Ir(001) on Ti-ended Ti3SiC2(0001) (312 MAX structure)
functional: ML-r2SCAN+rVV10
remark: this method failed a lab check
work of separation: 6.54 J/m^2

rhombohedral Mg2Cr3VS8 in R-3m, rhombohedral, for T = 300 K
functional: ML-r2SCAN
isotopically pure κph: 10.6 W/m-K

amorphous Ge22In31S36Se11
functional: ML-r2SCAN+rVV10
remark: a learned potential made the glass
energy of formation from the elements: -0.37 eV/atom

BiO2 in R3m, (32-51) surface, from the bulk band edges
functional: ML-r2SCAN
ionization potential: 6.07 eV

orthorhombic RbLaF4 in Pnma, orthorhombic
functional: ML-r2SCAN
predicted band gap: 7.22 eV

Ca6In2As2Se5 in P1
functional: ML-r2SCAN
r2SCAN high-frequency relative permittivity: 7.34

MgGa2SiAs4 in C2, (100) surface
functional: ML-r2SCAN
γ_surf: 0.76 J/m^2

La2SiO5 in P21/c, (110) surface
functional: ML-r2SCAN
γ_surf: 0.85 J/m^2